ML estimates for known or invented materials (not first-principles results).

crystal & symmetry & system & theory & remark & formation energy with Fermi level at valence band top (charge +1) [eV] \\
\hline
NaSi & C2/c & Al on Si's site, in the growth that favours it most & ML-r2SCAN with HSE06 band edges & further charges may be stable & 0.87 \\
SrC₇N₁₀ & Pc, no. 7 & C vacancy, in the growth that favours it most & ML-r2SCAN with HSE06 band edges & further charges may be stable & 1.63 \\
AlSb & F-43m & Si on Al's site, in the growth that favours it most & ML-r2SCAN+rVV10 with HSE06 band edges & further charges may be stable & -0.03 \\
Ca4P6O19 & P-1 & H on O's site, in the growth that favours it most & ML-r2SCAN with HSE06 band edges & further charges may be stable & -2.21 \\